Machine-learning estimates, not calculations

zinc-blende GaP (space group F4̄3m, #216), Mnᵢ migration, q=+3 / estimated DFT-r2SCAN / migration barrier 1.12 eV
monoclinic HfO₂, substitutional cadmium impurity at the hafnium site paired with a substitutional fluorine impurity at the oxygen site (Cd_Hf–F_O) / surrogate DFT-HSE06 (remark: shallow levels aren't counted) / transition level (-/3-) above Ev 5.69 eV
bixbyite In2O3 (space group Ia-3), Ca on In's site next to F on O's site / ML-DFT-HSE06 / pair binding energy (Fermi level at the conduction band minimum, positive = bound) 0.73 eV
β-Si₃N₄ (space group P6₃/m, #176), Geᵢ migration, q=-2 / ML-DFT-HSE06 / migration barrier 0.3 eV